| formula | functional | ΔG_seg at grain boundaries [eV] |
|---|---|---|
| Ta in Al at 400 K | ML-r2SCAN meta-GGA | -0.33 |
| Mo impurity in HCP Co at T = 400 K | ML-r2SCAN meta-GGA | -0.25 |
| solid solution of cadmium in iridium at a temperature of 450 K | ML-r2SCAN meta-GGA | -0.84 |
| Mn in Ag at 500 K | ML-r2SCAN meta-GGA | -0.01 |
| solid solution of magnesium in copper at a temperature of 600 K | ML-r2SCAN meta-GGA | -0.46 |
| solid solution of iridium in platinum at a temperature of 400 K | ML-r2SCAN meta-GGA | 0.03 |
| solid solution of mercury in palladium at a temperature of 600 K | ML-r2SCAN meta-GGA | -0.23 |
| Mn in Al at 850 K | ML-r2SCAN meta-GGA | -0.09 |
| solid solution of bromine in platinum at a temperature of 600 K | ML-r2SCAN meta-GGA | -0.99 |
| Re in Mo at 550 K | ML-r2SCAN meta-GGA | -0.32 |
| B in Al at 900 K | ML-r2SCAN meta-GGA | -0.75 |
| O in Ni at 400 K | ML-r2SCAN meta-GGA | -1.33 |
| solid solution of sulfur in aluminum at a temperature of 550 K | ML-r2SCAN meta-GGA | -1.06 |
| solid solution of yttrium in copper at a temperature of 700 K | ML-r2SCAN meta-GGA | -1.42 |
| solid solution of nitrogen in nickel at a temperature of 450 K | ML-r2SCAN meta-GGA | -0.91 |
| Sr impurity in HCP Co at T = 750 K | ML-r2SCAN meta-GGA | -1.85 |